Surrogate-model predictions for real and hypothetical materials (not first-principles results).

Calculations on Au1 Cu4 Sc1 (F-43m, no. 216) with ML-r2SCAN yield an elastic constant (C44) of 57 GPa.

With ML-r2SCAN, we obtain for Ag1 Co2 La6 (Immm, no. 71) a rms Fermi velocity of 2.0 ×10⁵ m/s.

Calculations on Ta3Ti4Nb9Ge4 (I-42m) with ML-r2SCAN yield a vibrational free energy (600 K) of -153 meV/atom.

Calculations on La4 O1 Ra3 (P2<sub>1</sub>/c, no. 14) with ML-r2SCAN+rVV10 yield an elastic constant (C11) of 36 GPa.

With ML-r2SCAN, we obtain for Co2 Ge2 Ni2 Pt7 Ti2 (P4/m, no. 83) a cohesive energy of 5.6 eV/atom.

With ML-r2SCAN, we obtain for Ba3 Br3 P1 (Pm-3m, no. 221) an estimated gap slope with log volume of 2.1 eV.

With ML-r2SCAN+rVV10, we obtain for At1 Br5 Cs1 Na1 Zr1 (Pmn2<sub>1</sub>, no. 31) a volume of 36 Å³ per atom.

With ML-r2SCAN+rVV10, we obtain for Li(110) on Zr-ended CaZrO3(010) (orthorhombic perovskite structure) a spacing of 1.5 Å.